Task: estimate the ML-DFT-r2SCAN result for Sc6Co2Sb [Immm, no. 71].
Answer: bulk modulus B 76 GPa

Q: What does ML-DFT-r2SCAN give for Pr2H4S [R-3m, no. 166]?
A: The hole effective mass is 0.4 m₀.

Q: What does ML-r2SCAN+rVV10 give for FeAs2(010)/Dy2O3(110) (remark: this method failed a lab check)?
A: The work of separation W_sep is 0.8 J m⁻².

Task: estimate the ML-DFT-r2SCAN result for largely disordered BeW on a-HfSiO4 (remark: a learned potential made the glass).
Answer: unrelaxed work of adhesion 2.3 J m⁻²